Task: estimate the ML-r²SCAN result for Hf₂InN [No. 194].
Answer: C12 79 GPa

Q: What does ML-r²SCAN give for LaRhBO [No. 129]?
A: The C12 is 137 GPa.

Q: What does ML-r²SCAN give for Cr₂MnZnN [No. 38]?
A: The C12 is 59 GPa.

Q: What does ML-r²SCAN give for Ir₂MnB₂ [No. 139]?
A: The C12 is 174 GPa.

Task: estimate the ML-r²SCAN result for LaY11Rh [I4/m].
Answer: C12 27 GPa

Q: What does ML-r²SCAN give for Ba₂Ca₃La₉MnB₄Ru₆ [No. 115]?
A: The C12 is 23 GPa.

Q: What does ML-r²SCAN+U give for MgHf₂(PO₄)₃ [No. 167]?
A: The C12 is 100 GPa.

Q: What does ML-r²SCAN+U give for CoCrTiO₆ [No. 102]?
A: The C12 is 213 GPa.

Q: What does ML-r²SCAN give for YZrPt2Au2 [P-3m1]?
A: The C12 is 150 GPa.

Task: estimate the ML-r²SCAN result for BaMg₂Ga [No. 129].
Answer: C12 17 GPa

Task: estimate the ML-r²SCAN+U result for PbMnO3 [P2/c].
Answer: C12 50 GPa

Q: What does ML-r²SCAN give for Hf4Ti25N35 [R3m]?
A: The C12 is 147 GPa.

Task: estimate the ML-r²SCAN result for CoMn2Te4 [C2/m].
Answer: C12 40 GPa

Task: estimate the ML-r²SCAN result for Ti₆MnIrS₁₂ [No. 160].
Answer: C12 40 GPa

Task: estimate the ML-r²SCAN result for Pd₂Ga [No. 139].
Answer: C12 135 GPa

Q: What does ML-r²SCAN+rVV10 give for Pu2Tc3I9F6 [R-3m]?
A: The C12 is 17 GPa.

Task: estimate the ML-r²SCAN result for TbPt₂Si₂ [No. 63].
Answer: C12 110 GPa

Task: estimate the ML-r²SCAN+rVV10 result for Ba₂PdAg₃Bi₄ [No. 115].
Answer: C12 46 GPa

Task: estimate the ML-r²SCAN result for Zn₄Sn₂O₇(O₃) [No. 44].
Answer: C12 68 GPa

Q: What does ML-r²SCAN give for Rh₃AgZn₄ [No. 123]?
A: The C12 is 118 GPa.

Task: estimate the ML-r²SCAN result for Cu6Rh2SnO8 [P-4m2].
Answer: C12 98 GPa

Task: estimate the ML-r²SCAN+rVV10 result for ZrCuH₅C₅N₈ [No. 14].
Answer: C12 19 GPa

Q: What does ML-r²SCAN+rVV10 and r²SCAN give for Sr₉Ag₄Te₁₀Se₁₃ [No. 2]?
A: The C12 is 26 GPa.

Q: What does ML-r²SCAN+U give for NiSbBO₅ [No. 19]?
A: The C12 is 108 GPa.